Approximate values from a learned model for real and hypothetical materials (not first-principles results).

Compound  Functional  Remark  Density [g/cc]
amorphous Mg39Ta34Si15Mn12 oxide  ML-r2SCAN+rVV10  a learned potential made the glass  5.4
amorphous Ag₆Se₆₀Sn₃₄  ML-r2SCAN+rVV10  a learned potential made the glass  5.4
amorphous Al44Se35Te21  ML-r2SCAN+rVV10  a learned potential made the glass  4.1
amorphous Zn₀.₇₃Zr₀.₁₈Ga₀.₀₆Sn₀.₀₃O₁.₂₄  ML-r2SCAN+rVV10  a learned potential made the glass  5.6
amorphous La₀.₆₆Zr₀.₂₂Si₀.₁₂O₁.₆₇  ML-r2SCAN+rVV10  a learned potential made the glass  5.8
amorphous Hf65Al35 oxynitride with 49% N  ML-r2SCAN+rVV10  a learned potential made the glass  8.1
amorphous Co80Mo9W11  ML-DFT (r2SCAN)  a learned potential made the glass  10.7
amorphous Hf54Si37Lu9 oxynitride with 11% N  ML-r2SCAN+rVV10  a learned potential made the glass  6.9
amorphous Ca₃₇In₁₃La₂₂Mg₂₈  ML-DFT (r2SCAN)  a learned potential made the glass  3.2
amorphous B₁₀Ni₈₂Si₈  ML-DFT (r2SCAN)  a learned potential made the glass  8.4
amorphous Si₃₃Zr₆₇  ML-DFT (r2SCAN)  a learned potential made the glass  5.8
amorphous Hf₀.₈₂Ge₀.₁₈O₂  ML-r2SCAN+rVV10  a learned potential made the glass  8.5